Rough figures, taken from calculations and perturbed at random

bulk 2H-WSe2, Co hopping between interstitial positions, neutral charge state, unpaired electrons: 1 by approximate HSE06 (remark: At the lowest form or the saddle a carrier is only weakly bound, and spreads over much of the supercell) => migration energy in the (0 0 1) plane 0.58 eV
YOF (R-3m), La migration by the interstitial mechanism, rhombohedral, charge +3 by approximate r2SCAN (remark: In r2SCAN the search met a form with two or more host atoms on other elements' sites, 3.7 eV under the path's top) => migration energy in the (0 0 1) plane 3.52 eV
bixbyite Sc2O3, Sn hopping between interstitial positions, neutral charge state by approximate r2SCAN => barrier to long-range migration in three dimensions 2.55 eV
Cu2O (Pn-3m), Cl migration by the interstitial mechanism, cuprite, charge -1 by approximate r2SCAN (remark: The lowest form's or the saddle's largest moves, in the smaller cell and then in HSE06, add up to over 0.8 Å, so HSE06's value is less sure) => barrier to long-range migration in three dimensions 0.08 eV
Ge, diffusion of the N(Ge)-Va(Ge) complex, 1- charge state by approximate HSE06 (remark: At the lowest form or the saddle a carrier is only weakly bound, and spreads over much of the supercell) => barrier to long-range migration in three dimensions 2.6 eV
AlAs, Sb hopping between interstitial positions, 1- charge state by approximate HSE06 (remark: In r2SCAN a form with the displaced host atom further from the guest, or the host further rearranged, lies up to 0.6 eV below the lowest compact form) => barrier to long-range migration in three dimensions 1.35 eV
bulk 2H-WS2, Ar hopping between interstitial positions, neutral charge state by approximate HSE06 (remark: r2SCAN's barrier changed by -0.38 eV from the smaller supercell to the larger, so it may not be converged in the cell's size) => migration energy in the (0 0 1) plane 1.67 eV
diamond-cubic C, F hopping between interstitial positions, 1- charge state by approximate r2SCAN (remark: r2SCAN's barrier changed by -0.70 eV from the smaller supercell to the larger, so it may not be converged in the cell's size; At the highest saddle the closed shell isn't the lowest electronic state) => barrier to long-range migration in three dimensions 0.69 eV